Learned estimates of DFT results for possibly hypothetical materials (not simulated directly)

Crystal	Symmetry	Method	Ionisation energy [eV]
ZnGe<sub>2</sub>Zr<sub>3</sub>Ta<sub>2</sub>O<sub>16</sub>(41-1) surface	#2	ML-r²SCAN	7.3
W<sub>5</sub>O<sub>14</sub>F<sub>2</sub>(20-1) surface	#8	ML-r²SCAN+rVV10	8.6